Machine-learning estimates, not calculations

According to ML-estimated HSE, a pair made of a nitrogen-on-oxygen substitution and a lithium-on-scandium substitution in cubic Sc₂O₃ (space group #206) has a binding energy (positive if they attract) (Li_Sc(-2) + N_O(-1) → Li_Sc–N_O(-3)) of -0.79 eV.